Machine-learning estimates, not calculations

ML-HSE06 gives the nearest-neighbour pair of the Ca_Al substitutional defect and Sn at a site normally held by Al in α-Al2O3 a pair binding energy (Ca_Al(-1) + Sn_Al(-1) → Ca_Al–Sn_Al(-2)) of -0.17 eV.
surrogate HSE06 predicts that the Sr-on-Hf substitution as a nearest neighbour of substitutional Si on the O site in m-HfO2 (remark: shallow levels aren't counted) has a +4/+2 level below the conduction band minimum of 3.27 eV.
ML-HSE06 gives an empty F lattice site and one S atom in place of a host F atom on neighbouring sites in α-CaF2 a stabilization energy of the pair in S_F(+4) + v_F(+1) → S_F–v_F(+5) of -0.95 eV.
estimated HSE06 predicts that a single C atom replacing Si as a nearest neighbour of Co at an interstitial site in 3C-SiC (remark: shallow levels aren't counted) has a +2/+1 level relative to the VBM of 1.16 eV.
ML-estimated HSE06 gives substitutional Re on the Ga sublattice paired with S at a N site in wurtzite GaN an association energy for Re_Ga(+2) + S_N(+1) → Re_Ga–S_N(+3) of -1.27 eV.
ML-HSE06 gives the 1NN complex of the Li interstitial with Sn on the Zn sublattice in wurtzite ZnO in P63mc a binding energy (positive if they attract) (Fermi level at the valence band's top) of -0.95 eV.
ML-HSE06 gives the Sr_Ge-H_i pair in quartz-type GeO2 an energy released by the reaction Sr_Ge(+1) + H_i(+1) → Sr_Ge–H_i(+2) of 0.94 eV.
ML-predicted HSE06 gives Fe on the Si site next to a vacant O site in α-quartz SiO2 in P3221 a binding energy (positive if they attract) (Fe_Si(-1) + v_O(+2) → Fe_Si–v_O(+1)) of 3.63 eV.